## tetragonal Pt14CrV (space group P4/mmm, #123)
ML-r2SCAN results
N(E_F): 1.22 per eV per atom

## CaGaF5 (space group C2/c), at 300 K
ML-r²SCAN+U results
Γ_4ph as a percentage of Γ_total for heat-carrying phonons: 28.0

## monoclinic PaCa2Cs3Te6 (space group C2/m, #12)
ML-r2SCAN results
r2SCAN band gap before spin-orbit correction: 1.50 eV

## monoclinic SbCrTe2 (space group P2/c, #13)
ML-r2SCAN results
transport spin polarization P_t: 6 %

## hexagonal Pd9InAl2Mg4Ca3 (space group P63mc, #186)
ML-r2SCAN results
optical absorption per unit volume of a small spherical particle in water between 400 and 700 nm: 30.1 μm²/μm³

## monoclinic In2Ag2Se3O (space group C2, #5)
ML-r²SCAN+rVV10 results
frequency of the uppermost LO branch as q → 0: 515 cm-1

## tetragonal Bi5MgGdSr3Sb3 (space group I4/mmm, #139)
ML-r²SCAN+rVV10 results
estimated band-gap energy (incl. SOC): 0.00 eV

## Ca2MgCu2 (space group Immm)
ML-r2SCAN results
spectral reflectance R(λ) at 650 nm: 78.9 %